According to ML-r²SCAN, Sr6TiO8 (space group Fm-3m, no. 225) (remark: without LO-TO splitting) has a highest-frequency Γ mode without LO–TO splitting of 545 cm^-1. At the ML-r²SCAN level, Fe2AuAg2 (space group Cmmm, no. 65) (remark: without LO-TO splitting) shows a highest-frequency Γ mode without LO–TO splitting of 239 cm^-1.